Learned estimates of DFT results for materials that may not exist (not calculations)

With ML-r2SCANh, we obtain for C17H22O5S (#1) a high-frequency relative permittivity of 2.55.
Calculations on the AlAsP (43.75% P)/InP interface, (001) orientation, at the in-plane lattice constant of GaAs with ML-HSE06 with spin–orbit coupling (remark: this method failed a lab check) yield a ΔE_c (second layer relative to the first layer) of -0.10 eV.
With ML-r2SCAN+rVV10, we obtain for Cr4MoTe9S (R3m) a shear elastic modulus of 18.4 GPa.
With ML-r2SCAN with HSE06's shift, we obtain for amorphous Zr44La28Hf28 oxide (remark: a learned potential made the glass; this method failed a lab check) an estimated Tauc gap energy E_T of 5.25 eV.
Calculations on silicon magnesium scandium oxynitride glass (Mg/(Si+Mg+Sc) = 0.41, Sc/(Si+Mg+Sc) = 0.15, N/(N+O) = 0.4) with ML-r2SCAN (remark: a learned potential made the glass) yield an energy of formation of -2.26 eV per atom.
With ML-r2SCAN+rVV10 with HSE06 band edges, we obtain for the In (101)/monolayer phosphorene contact (remark: this method failed a lab check) a Schottky barrier to the conduction band of 0.33 eV.
Calculations on InMg2O3P3S6 (#1) with ML-r2SCAN+rVV10 yield an effective mass of electrons of 1.29 m_e.
With ML-r2SCAN, we obtain for the (21-31) face of I3NO3 (#176) an ionization potential of 5.97 eV.
With ML-HSE06, we obtain for BaF6Sc (#148) an estimated electronic band gap of 0.29 eV.
Calculations on HfOsAs (P-62m) with ML-r2SCAN yield an estimated electronic band gap of 0.00 eV.
With ML-r2SCAN+rVV10, we obtain for Ac3NTe (#194) an estimated electronic band gap of 0.00 eV.
Calculations on the point defect H_i in KLiMgTe2 (#156) (in the growth that favours it most) with ML-r2SCAN+rVV10 with HSE06 band edges (remark: further charges may be stable) yield an E_form (E_F at midgap) of 1.78 eV.
Calculations on Ta2Ru3Ga (P3m1) with ML-r2SCAN yield a plasma energy ħω_p of 2.87 eV.
With ML-r2SCAN, we obtain for the (100) face of BaBeBiO6P (#38) (from the bulk band edges) an ionization potential of 5.63 eV.
Calculations on the matlockite-structured LaOBr (001)/Ca (111) interface with ML-r2SCAN+rVV10 (remark: this method failed a lab check) yield an ideal work of separation (W_sep) of 0.32 J/m².
With ML-r2SCAN+rVV10, we obtain for Ti0.49Te0.3Si0.15Nb0.06O2.03 glass (remark: a learned potential made the glass) a formation energy E_f of -2.55 eV per atom.
With ML-r2SCAN, we obtain for the (110) surface of ErRu2Si2 (I4/mmm) a γ_surf of 2.03 J/m².
With ML-r2SCAN, we obtain for HfN4TbV (#36) a formation energy per atom of -1.60 eV per atom.
With ML-r2SCAN, we obtain for Bi2O6RuZn (#146) a compression modulus of 91 GPa.
Calculations on the BaTiO3/BaZr0.75Sn0.25O3 interface, (001) orientation, at the in-plane lattice constant of PbSnO3 with an ML model of a dielectric-dependent hybrid with spin–orbit coupling (remark: this method failed a lab check) yield a ΔE_c (second layer relative to the first layer) of 1.95 eV.
With ML-r2SCAN+rVV10, we obtain for the (114) face of Cu2SiTe4Zn (#121) (from the bulk band edges) an ionization potential of 4.85 eV.
With ML-r2SCAN with HSE06 band edges, we obtain for the Ti3Rh5/InAlP2 (001) contact (remark: this method failed a lab check) a Schottky barrier to the conduction band of 1.05 eV.
Calculations on YCu2 on Ga2AsSb(001) with ML-r2SCAN yield an interfacial energy of -0.83 J/m².
With ML-PBEsol, we obtain for MgZr5Si6Sn3Mo15 (P2) a formation energy per atom of -0.37 eV per atom.